ML estimates for known or invented materials

## Sc3NiGaS7 [P63], at 300 kelvin
ML-DFT (r2SCAN) results
frequency below which heat is carried (50%): 48.2 cm-1

## HgCd2TeS2 [Cmc21], H interstitial (H_i), growth conditions most conducive to defect formation
ML-r2SCAN+rVV10 with HSE06 band edges results
remark: further charges may be stable
formation energy with Fermi level at valence band top (charge +1): 0.36 eV